Surrogate-model predictions

With ML-predicted HSE06, we obtain for chlorine in an interstitial position neighboring a gallium-on-aluminum substitution in sapphire (aluminum oxide) a binding energy (positive if they attract) (Ga_Al(0) + Cl_i(0) → Ga_Al–Cl_i(0)) of 0.21 eV.
With estimated HSE06, we obtain for fluorine in an interstitial position neighboring a manganese-on-hafnium substitution in monoclinic hafnia (remark: shallow levels aren't counted) a transition level above valence band (-3/-4) of 5.22 eV.
With estimated HSE06, we obtain for manganese in an interstitial position neighboring a germanium-on-gallium substitution in wurtzite gallium nitride (space group P63mc) (remark: shallow levels aren't counted) a transition level above valence band (+2/+1) of 1.8 eV.
Calculations on N on C's site next to interstitial K in 4H-SiC (space group P63mc) with ML-HSE06 (remark: shallow levels aren't counted) yield a transition level above valence band (+2/0) of 2.68 eV.
Calculations on a titanium-on-aluminum substitution neighboring an iron-on-aluminum substitution in w-aluminum nitride with ML-predicted HSE06 (remark: shallow levels aren't counted) yield a transition level above valence band (-1/-2) of 5.47 eV.
Calculations on H migration by the interstitial mechanism in ZnTe (space group F-43m) (zinc-blende, charge -1) with estimated r²SCAN yield a migration barrier of 0.84 eV.
Calculations on v_Al-mediated La_Al diffusion in zinc-blende aluminum arsenide (space group F-43m) (q=-3) with estimated HSE06 yield a migration barrier of 2.38 eV.
Calculations on carbon in an interstitial position neighboring a zirconium-on-gallium substitution in β-gallium(III) oxide with ML-HSE06 yield a binding energy (positive if they attract) (between neutral defects) of 0.25 eV.